Values estimated by a neural network for known or invented materials (not calculations):

ML-r2SCAN predicts that CaDy5GaMg25Zn (space group P-4m2) has a minimum reflectance of the dip of 67.6 %. ML-r2SCAN predicts that N2TaTi2 (space group C2/m) has a minimum reflectance of the dip of 51.5 %. ML-r2SCAN gives C2InSSc4 (space group R-3m) a minimum reflectance of the dip of 33.4 %. ML-r2SCAN gives IrMn2Ni (space group P4/mmm) a minimum reflectance of the dip of 55.4 %. ML-r2SCAN predicts that BiNb9S3Te (space group Cmc21) has a minimum reflectance of the dip of 50.0 %. ML-r2SCAN gives Bi2Pd7Y (space group I4/mmm) a minimum reflectance of the dip of 53.3 %. ML-r²SCAN+rVV10 gives ScSe6Y5 (space group C2/m) a minimum reflectance of the dip of 5.6 %. ML-r2SCAN predicts that Lu4S12Sc3Y3 (space group C2/m) has a minimum reflectance of the dip of 7.0 %.